Machine-learning estimates, not calculations

Within ML-estimated r2SCAN meta-GGA, migration of the Cl_O–Vac_O pair in O2Ti (P42/mnm) (rutile, +1 charge state) is found to have a migration barrier of 2.22 eV. A pair made of an oxygen antisite on the aluminum site and the cobalt interstitial in alpha-Al2O3 (R-3c) was studied in surrogate HSE06 hybrid DFT (remark: shallow levels aren't counted), where its transition level above valence band (+3/+2) equals 1.72 eV. Within ML-r2SCAN meta-GGA, vanadium interstitial migration in Cu2O (Pn-3m) (cuprite, +2 charge state) is found to have a migration barrier of 0.83 eV. Germanium interstitial migration in Se2W (P63/mmc) (bulk 2H, neutral) was studied in ML-predicted r2SCAN meta-GGA, where its migration barrier equals 0.97 eV. Within surrogate HSE06 hybrid DFT, a pair made of a silicon atom occupying a hafnium lattice site and the chromium interstitial in baddeleyite-type HfO2 is found to have a binding energy (positive if they attract) (Si_Hf(0) + Cr_i(+3) → Si_Hf–Cr_i(+3)) of 1.53 eV. A pair made of a sulfur atom occupying an oxygen lattice site and the lithium interstitial in bixbyite In2O3 was studied in ML-estimated HSE06 hybrid DFT, where its binding energy (positive if they attract) (S_O(+4) + Li_i(+1) → S_O–Li_i(+5)) equals -1.05 eV. Within ML-HSE06 hybrid DFT, a pair made of a substitutional gold impurity and the copper interstitial in c-Si is found to have a binding energy (positive if they attract) (between neutral defects) of 1.22 eV. Mn on C's site next to Y on Si's site in 4H-SiC (P63mc) was studied in ML-predicted HSE06 hybrid DFT, where its binding energy (positive if they attract) (Mn_C(+1) + Y_Si(0) → Mn_C–Y_Si(+1)) equals 1.68 eV. Within estimated HSE06 hybrid DFT, a pair made of a sulfur atom occupying an oxygen lattice site and a strontium atom occupying a magnesium lattice site in rock-salt MgO is found to have a binding energy (positive if they attract) (S_O(+3) + Sr_Mg(+1) → S_O–Sr_Mg(+4)) of 0.75 eV. Lithium interstitial migration in S2W (P63/mmc) (bulk 2H, +1 charge state) was studied in ML-r2SCAN meta-GGA, where its migration barrier equals 0.58 eV. A pair made of a niobium atom occupying a gallium lattice site and the manganese interstitial in 3C-GaP was studied in estimated HSE06 hybrid DFT, where its binding energy (positive if they attract) (between neutral defects) equals 0.69 eV. Within ML-r2SCAN meta-GGA, gallium interstitial migration in O2Zr (P42/nmc) (tetragonal, +3 charge state) is found to have a migration barrier of 1.91 eV. Within surrogate r2SCAN meta-GGA, migration of the Ca_Ta–Vac_Ta pair in Ta (Im-3m) (bcc) is found to have a migration barrier of 1.04 eV. A pair made of a boron atom occupying a silicon lattice site and a germanium atom occupying a silicon lattice site in sinoite (N2OSi2) was studied in surrogate HSE06 hybrid DFT (remark: shallow levels aren't counted), where its transition level above valence band (0/-1) equals 1.12 eV. Within ML-predicted HSE06 hybrid DFT, a pair made of the copper interstitial and the potassium interstitial in HfO4Zr (Pc) (ordered alloy phase) (remark: shallow levels aren't counted) is found to have a transition level above valence band (+2/0) of 4.57 eV. A pair made of an iodine atom occupying a nitrogen lattice site and a vacant nitrogen site in β-N4Si3 (P63/m) was studied in ML-predicted HSE06 hybrid DFT (remark: shallow levels aren't counted), where its transition level above valence band (0/-1) equals 3.82 eV. Within estimated HSE06 hybrid DFT, Hf on Zn's site next to S on Se's site in zinc-blende ZnSe (F-43m) is found to have a binding energy (positive if they attract) (Hf_Zn(+2) + S_Se(0) → Hf_Zn–S_Se(+2)) of 0.07 eV. Within surrogate HSE06 hybrid DFT, a pair made of a boron atom occupying a zirconium lattice site and a nitrogen atom occupying an oxygen lattice site in zircon-type O4SiZr (remark: shallow levels aren't counted) is found to have a transition level above valence band (-1/-2) of 3.11 eV. Within ML-predicted HSE06 hybrid DFT, a pair made of a carbon atom occupying a lanthanum lattice site and a gallium atom occupying a lanthanum lattice site in hexagonal La2O3 is found to have a binding energy (positive if they attract) (C_La(+2) + Ga_La(+1) → C_La–Ga_La(+3)) of 0.71 eV. Within estimated HSE06 hybrid DFT, a pair made of a germanium atom occupying a zinc lattice site and a germanium atom occupying a zinc lattice site in zinc-blende SZn is found to have a binding energy (positive if they attract) (Ge_Zn(0) + Ge_Zn(+2) → Ge_Zn–Ge_Zn(+2)) of 0.37 eV. Within ML-estimated HSE06 hybrid DFT, a pair made of a scandium atom occupying a gallium lattice site and a zinc atom occupying a gallium lattice site in CuAu-type As2GaIn (ordered alloy phase) is found to have a binding energy (positive if they attract) (Fermi level at the valence band's top) of -0.01 eV. Within estimated HSE06 hybrid DFT, a pair made of a molybdenum atom occupying a boron lattice site and a vacant boron site in hexagonal BN (remark: shallow levels aren't counted) is found to have a transition level below conduction band (0/-1) of 2.55 eV. A pair made of the carbon interstitial and the lithium interstitial in α-quartz O2Si was studied in estimated HSE06 hybrid DFT, where its binding energy (positive if they attract) (Fermi level at the conduction band's bottom) equals 1.6 eV. Within ML-HSE06 hybrid DFT, P on Ge's site next to interstitial Mn in zinc-blende SiGe (F-43m) (an ordered alloy) (remark: shallow levels aren't counted) is found to have a transition level above valence band (+1/0) of 0.85 eV.